Estimates, from a fitted model

Columns: ML-estimated thermal conductivity [W/(m K)]; ML-estimated melting point [K]
AlTaFe2 | 19.2 2075
CoAg2GeS4 | 0.76 1087
MgSr2SbAs | 1.20 1441
tin platinum fluoride (Sn2PtF8) | 1.70 746
Gd0.99Lu0.01VO4 | 8.2 2002
GdMnOS | 2.82 1946
ErBa4B3O10 | 1.57 1779
KAlW2O8 | 2.72 1359
PdC2NCl3 | 1.87 398
strontium iron barium oxide (SrFe0.35Ba0.65O3) | 1.56 1559
LiPSe2 | 2.05 766
Ba4ZrRu3S12 | 0.81 1463
SrGa4S7 | 1.05 1346
Al5Ga3O12 | 9.8 1999
lanthanum cobalt indium selenide (La3CoInSe7) | 0.89 1493
niobium arsenide (NbAs3) | 7.4 1510
Na4.8Li1.2Sn2Se7 | 0.82 919
aluminum indium arsenide (Al0.18In0.82As) | 6.7 1230
In2O2(CN2) | 6.1 1518
Yb-Zn-Bi compound YbZn2Bi2 [P-3m1] | 1.92 1032
Pr2SiO5 | 2.73 2171
strontium aluminum arsenide (Sr3Al2As4) | 1.90 1646
zinc bromide (ZnBr) | 3.25 637
Mg2Ge0.1Si0.9 | 4.71 1330